# A fitted model's guesses

Calculations on interstitial arsenic (Asᵢ) in AlNa₃As₂ (P1̄, triclinic) with ML-r²SCAN+rVV10 with HSE06 band edges (remark: further charges may be stable) yield a transition level above valence band (0/-1) of 0.59 eV.
With ML-HSE06 hybrid DFT, we obtain for a scandium-for-zirconium substitution (Sc_Zr) in Zr₂MoO₁₂P₂ (Pbcn, orthorhombic) (remark: further charges may be stable) a transition level above valence band (0/-1) of 0.86 eV.
Calculations on an erbium-for-tantalum substitution (Er_Ta) in TaMg₂N₃ (C2/m, monoclinic) with ML-HSE06 hybrid DFT (remark: further charges may be stable; 4f levels left out) yield a transition level above valence band (0/-1) of 0.00 eV.
Calculations on interstitial hydrogen (Hᵢ) in C₁₀H₁₈O₄ (P1̄, triclinic) with ML-DD-RSH-CAM (remark: further charges may be stable) yield a transition level above valence band (0/-1) of 6.65 eV.
Calculations on C on Tc's site in Sr3ZnTcO6 (R-3c) with ML-r²SCAN with HSE06 band edges (remark: further charges may be stable) yield a transition level above valence band (0/-1) of 1.70 eV.
With ML-r²SCAN with HSE06 band edges, we obtain for an oxygen-for-phosphorus substitution (O_P) in ZnP₂ (P2₁/c, monoclinic) (remark: further charges may be stable) a transition level above valence band (0/-1) of 0.90 eV.
Calculations on a nitrogen-for-oxygen substitution (N_O) in SbPO₄ (P2₁/m, monoclinic) with ML-r²SCAN+rVV10 with HSE06 band edges (remark: further charges may be stable) yield a transition level above valence band (0/-1) of 1.45 eV.
Calculations on a cobalt-for-magnesium substitution (Co_Mg) in In₄CdMgS₈ (R3m, rhombohedral) with ML-HSE06 hybrid DFT (remark: further charges may be stable) yield a transition level above valence band (0/-1) of 1.95 eV.
With ML-HSE06 hybrid DFT, we obtain for a missing oxygen atom (v_O) in BaGeO₂ (Pbcm, orthorhombic) (remark: further charges may be stable) a transition level above valence band (0/-1) of 2.90 eV.
Calculations on a nickel-for-aluminum substitution (Ni_Al) in Al₄SrO₇ (C2/c, monoclinic) with ML-r²SCAN with HSE06 band edges (remark: further charges may be stable) yield a transition level above valence band (0/-1) of 2.58 eV.
Calculations on a lithium-for-zinc substitution (Li_Zn) in Zn₃Te₂S (Cc, monoclinic) with ML-r²SCAN+rVV10 with HSE06 band edges (remark: further charges may be stable) yield a transition level above valence band (0/-1) of 0.05 eV.
Calculations on an iodine-for-oxygen substitution (I_O) in Na₂KBO₃ (Pmmn, orthorhombic) with ML-r²SCAN with HSE06 band edges (remark: further charges may be stable) yield a transition level above valence band (0/-1) of 4.23 eV.
With ML-r²SCAN with HSE06 band edges, we obtain for a nitrogen-for-oxygen substitution (N_O) in Si₅O₂₅P₆ (R3̄, rhombohedral) (remark: further charges may be stable) a transition level above valence band (0/-1) of 2.65 eV.
Calculations on a sulfur-for-bromine substitution (S_Br) in Nb₄CsBr₁₁ (Pmma, orthorhombic) with ML-r²SCAN+rVV10 with HSE06 band edges (remark: further charges may be stable) yield a transition level above valence band (0/-1) of 0.90 eV.
With ML-HSE06 hybrid DFT, we obtain for a nitrogen-for-oxygen substitution (N_O) in TaScBa₂O₆ (Fm3̄m, cubic) (remark: further charges may be stable) a transition level above valence band (0/-1) of 1.79 eV.
With ML-HSE06 hybrid DFT, we obtain for a magnesium-for-aluminum substitution (Mg_Al) in Al₄SiO₈ (C2/m, monoclinic) (remark: further charges may be stable) a transition level above valence band (0/-1) of 0.76 eV.